Estimates, from a fitted model

ML-estimated band gap [eV]
K2NiO6S2 is 3.97
Mn4As2Br3 (Pa-3) is 2.26
InSb0.91As0.09 is 0.15
Ag2 Ca1 Ge1 Se4 is 1.42
MoS1.85Se0.15 is 1.80
Rh5 Se8 Tl1 (C2/m) is 0.34
Ga0.3In1.7Se3 is 1.92
O8 W3 Zn2 (P63mc) is 1.83
Li0.98Ag0.02InS2 is 3.42
Al1.96Ga0.04O3 is 8.54
O9 Sr1 Te1 W2 is 3.77
Y7Br10 is 0.86
Al1 Ga1 Ge1 O4 is 4.27
Zn0.94Fe0.0094Ga0.0006Cr0.05O is 3.32
N2 Pt1 Rb2 is 1.18
Ga5 K1 Se12 Zn4 is 2.39
I3 Li1 Sr1 is 5.07
Ag2 S3 Sc4 Se8 Ti2 is 0.59
Cd1 Mn1 S2 is 2.80
CdH4C3SClN2.76O0.24 is 3.89
Bi2 Cd1 Cl12 Cs4 is 3.21
Os1 Si2 is 0.94
Ag1 Ho1 Se2 is 1.80
Br1 Ho1 Se1 is 3.02
AgIn0.96Ga0.04Te2 is 1.01
Ag0.6Li0.4ErSe2 is 1.95
Cu1 Er1 Mg1 Se3 is 2.03
Mo1 O6 Pb2 Zn1 is 2.86
CsCeCdS3 is 2.67
TlBiS1.3Se0.7 is 0.29
Ga0.93Co0.07N is 2.92
Br1 Cd3 O10 Pr3 is 3.28